Estimates for ideal, clean interfaces

According to estimated r2SCAN+rVV10, Fddd TiSi2(111) on P6/mmm YbSi2(10-11) has an ideal work of separation (W_sep) of 1.65 J/m^2.

At the estimated r2SCAN+rVV10 level, Ta(110) on BeAl2O4(100) (olivine structure) (remark: this method failed a lab check: a work of adhesion's change between two substrates) shows a separation work of 2.01 J/m^2.

At the estimated r2SCAN+rVV10 level, a MgO(100) [Fm3̄m]/RbBr(100) [Fm3̄m] stack shows an ideal work of separation (W_sep) of 0.27 J/m^2.

According to estimated r2SCAN+rVV10, a PtCoO₂(0001) [R3̄m]/ZrMo₂(110) [Fd3̄m] stack has an ideal work of separation (W_sep) of 6.79 J/m^2.

At the estimated r2SCAN+rVV10 level, a La(0001) [P6₃/mmc]/LaFeO₃(110) [Pnma] stack (remark: this method failed a lab check: work of separation) shows an ideal work of separation (W_sep) of 2.26 J/m^2.

According to estimated r2SCAN+rVV10, a HfRu(111) [Pm3̄m]/RhTe(101̄1) [P6₃/mmc] stack has an ideal work of separation (W_sep) of 3.6 J/m^2.

At the estimated r2SCAN+rVV10 level, a LuPd(111) [Pm3̄m]/VNi₃(001) [I4/mmm] stack shows an ideal work of separation (W_sep) of 3.45 J/m^2.

At the estimated r2SCAN+rVV10 level, a HfRu(110) [Pm3̄m]/Nb₅B₆(010) [Cmmm] stack shows an ideal work of separation (W_sep) of 4.65 J/m^2.

According to estimated r2SCAN+rVV10, a Nb₆C₅(110) [C2/m]/CdTe(110) [F4̄3m] stack (remark: this method failed a lab check: work of separation) has an ideal work of separation (W_sep) of 1.52 J/m^2.

At the estimated r2SCAN+rVV10 level, a RuAl(100) [Pm3̄m]/CaBr₂(010) [Pnnm] stack (remark: this method failed a lab check: work of separation) shows an ideal work of separation (W_sep) of 1.03 J/m^2.

At the estimated r2SCAN+rVV10 level, a TiSe(101̄0) [P6₃/mmc]/TaIr₃(100) [Pm3̄m] stack shows an ideal work of separation (W_sep) of 3.23 J/m^2.

According to estimated r2SCAN+rVV10, a XeF₄(102̄) [P2₁/c]/Ba₃In₂O₆(001) [I4/mmm] stack has an ideal work of separation (W_sep) of 0.74 J/m^2.

At the estimated r2SCAN+rVV10 level, a LiPd(101̄1) [P6̄m2]/Tl₂PtCl₆(110) [Fm3̄m] stack (remark: this method failed a lab check: work of separation) shows an ideal work of separation (W_sep) of 1.88 J/m^2.

At the estimated r2SCAN+rVV10 level, a RbCaF₃(100) [Pm3̄m]/InGaP₂(100) [P4̄m2] [zincblende (110)] stack shows an ideal work of separation (W_sep) of 0.51 J/m^2.

According to estimated r2SCAN+rVV10, a VRh₃(100) [Pm3̄m]/PdCu₃(110) [Pm3̄m] stack has an ideal work of separation (W_sep) of 4.34 J/m^2.

According to estimated r2SCAN+rVV10, a TiGa₃(101) [I4/mmm]/Zr(101̄1) [P6₃/mmc] stack has an ideal work of separation (W_sep) of 3.35 J/m^2.

According to estimated r2SCAN+rVV10, I4/mcm Zr2Ni(101) on Fm-3m ThGe(100) has an ideal work of separation (W_sep) of 2.43 J/m^2.

According to estimated r2SCAN+rVV10, a PdCoO₂(011̄5) [R3̄m]/TiAl(101) [P4/mmm] stack has an ideal work of separation (W_sep) of 4.14 J/m^2.

According to estimated r2SCAN+rVV10, F-43m CuCl(100) on Fm-3m MgSe(100) has an ideal work of separation (W_sep) of 0.71 J/m^2.

At the estimated r2SCAN+rVV10 level, a Co₂MnGe(100) [Fm3̄m]/BaS₃(100) [P4̄2₁m] stack (remark: this method failed a lab check: work of separation) shows an ideal work of separation (W_sep) of 2.51 J/m^2.

At the estimated r2SCAN+rVV10 level, a Zr₃Al₃C₅(0001) [P6₃/mmc]/Sb(0001) [R3̄m] stack shows an ideal work of separation (W_sep) of 1.34 J/m^2.

According to estimated r2SCAN+rVV10, Pm-3n V3Ge(100) on I-43d Cu15Si4(100) has an ideal work of separation (W_sep) of 3.72 J/m^2.

At the estimated r2SCAN+rVV10 level, Au(001) on Ga-ended Ti2GaC(0001) (211 MAX structure) (remark: this method has passed no lab check, and failed one on pairs that react) shows a separation work of 2.68 J/m^2.

According to estimated r2SCAN+rVV10, a MnPt(101) [P4/mmm]/SnO₂(100) [P4₂/mnm] stack (remark: this method failed a lab check: work of separation) has an ideal work of separation (W_sep) of 1.84 J/m^2.

According to estimated r2SCAN+rVV10, a W₅Si₃(101) [I4/mcm]/ScPd₃(111) [Pm3̄m] stack has an ideal work of separation (W_sep) of 3.78 J/m^2.

According to estimated r2SCAN+rVV10, Cr(110) on MoSi2(110) (molybdenum disilicide structure) (remark: this method has passed no lab check, and failed one on pairs that react) has a separation work of 4.49 J/m^2.

At the estimated r2SCAN+rVV10 level, a NbIr(100) [P4/mmm]/LaRu₂(100) [Fd3̄m] stack shows an ideal work of separation (W_sep) of 4 J/m^2.

At the estimated r2SCAN+rVV10 level, a Ti₂GaN(0001) [P6₃/mmc]/SiO₂(101̄0) [P3₂21] stack (remark: this method failed a lab check: work of separation) shows an ideal work of separation (W_sep) of 3.83 J/m^2.

According to estimated r2SCAN+rVV10, Fm-3m Th(100) on P42/nmc HfO2(001) (remark: this method failed a lab check: work of separation) has an ideal work of separation (W_sep) of 2.23 J/m^2.

At the estimated r2SCAN+rVV10 level, P4/mcc NbTe4(100) on Fm-3m TbTe(100) shows an ideal work of separation (W_sep) of 0.85 J/m^2.

According to estimated r2SCAN+rVV10, a Ta₂B(101) [I4/mcm]/Ga(100) [Cmce] stack has an ideal work of separation (W_sep) of 3.54 J/m^2.

According to estimated r2SCAN+rVV10, a Cu(100) [Fm3̄m]/K₂S₃(100) [Cmc2₁] stack (remark: this method failed a lab check: work of separation) has an ideal work of separation (W_sep) of 1.53 J/m^2.